Machine-learning estimates for materials that may not exist (not first-principles results)

[ML-HSE06] PbAl2Ge2O8 in P2_1/c, #14: predicted band gap = 5.39 eV
[an ML model of an optimally tuned hybrid with spin-orbit coupling] W3SO8 in P-1, #2: predicted band gap = 1.96 eV
[ML-GW (G0W0 from r²SCAN)] CuAlGeSiP4 in I-4, #82: predicted band gap = 1.33 eV
[ML-HSE06 with spin-orbit coupling] ErTaO4 (erbium tantalate) in I4_1/amd, #141 (remark: 4f levels left out): predicted band gap = 6.11 eV
[ML-HSE06] Be7VPo6O2 in C2, #5: predicted band gap = 1.23 eV
[ML-GW (G0W0 from r²SCAN)] K2TeOF4 in Cmcm, #63: predicted band gap = 8.54 eV
[ML-HSE06] Cu2MnHfS4 in Cc: predicted band gap = 2.12 eV
[ML-DD-r²SCANH with spin-orbit coupling] CuMgF5 in Immm, #71: predicted band gap = 6.15 eV
[ML-HSE06] Cs2Ni2RhSb3O12 in P-4: predicted band gap = 2.92 eV
[ML-HSE06] Ga2Mo3O12 (gallium molybdate) in F222, #22: predicted band gap = 4.95 eV
[ML-HSE06] ordered K0.5Li1.5S in Ia-3, #206: predicted band gap = 4.41 eV
[ML-HSE06] Cs2Cr3As3S13 in P2_1, #4: predicted band gap = 2.33 eV
[ML-HSEsol] ordered Mg0.5Hg0.5Te in P-4m2, #115: predicted band gap = 1.38 eV
[ML-HSE06] MnGe(BO3)2 in R-3, #148: predicted band gap = 5.16 eV
[ML-HSE06] Sr2YMnO5 in C2/m, #12: predicted band gap = 3.13 eV
[ML-HSEsol] RbNb2PSe10 in Pc, #7: predicted band gap = 1.79 eV
[ML-HSE06] PoW3O12 in R-3, #148: predicted band gap = 2.55 eV
[ML-HSE06] Sr3CaMn2Ir2Se12 in I4/mmm, #139: predicted band gap = 0.00 eV
[ML-HSE06] LiAg3Ti2O6 in P6_3/mcm, #193: predicted band gap = 2.91 eV
[ML-HSE06] C12H38CuN16O12 in P-1: predicted band gap = 3.87 eV
[ML-GW (G0W0 from r²SCAN)] Gd3Y5O12 in R-3, #148: predicted band gap = 6.03 eV
[ML-HSE06] B15H22O2 in P2_1, #4: predicted band gap = 5.36 eV
[ML-HSE06] Cs4(OCN)Cl3 in P21: predicted band gap = 5.64 eV
[ML-HSE06] Hf9Zr4Ru3C16 in P-3, #147: predicted band gap = 0.00 eV
[ML-DD-r²SCANH with spin-orbit coupling] Ba3LaY2H3O6 in P212121: predicted band gap = 5.66 eV
[ML-HSE06] Sr24Ge3Bi4Te12O12 in Fm-3m: predicted band gap = 1.35 eV
[ML-HSE06] BaCu2SnS4 (CBTS) in I222, #23: predicted band gap = 1.78 eV
[ML-HSE06] Cu2AgAlTe2S2 in C2, #5: predicted band gap = 0.00 eV
[ML-HSE06] FrSr2Nb3O10 in P4/mmm: predicted band gap = 2.93 eV
[ML-HSE06] CsTlMnCl6 in P312, #149: predicted band gap = 2.54 eV
[ML-HSE06] Ba2ZrS4 in Pbam, #55: predicted band gap = 2.14 eV
[ML-HSE06] NaLiCaI4 in P2/m, #10: predicted band gap = 4.76 eV